ML estimates for known or invented materials (not calculations)

Task: estimate the ML-r²SCAN+rVV10 result for Fe(110) bonded to SnO2(101) (remark: this method failed a lab check).
Answer: work of separation W_sep 2.95 J m⁻²